Calculated results with some random noise added

crystal & symmetry & system & functional & remark & result \\
\hline
α-Al2O3 & - & Hf on Al's site next to Hf on Al's site & approximate HSE06 & - & association energy for Hf_Al(-1) + Hf_Al(-1) → Hf_Al–Hf_Al(-2) 1.88 eV \\
WS2 & P63/mmc & interstitial La atom, q = +3, bulk 2H & approximate HSE06 & r2SCAN's barrier changed by -0.44 eV from the smaller supercell to the larger, so it may not be converged in the cell's size & activation energy for migration (within the (0 0 1) plane) 1.73 eV \\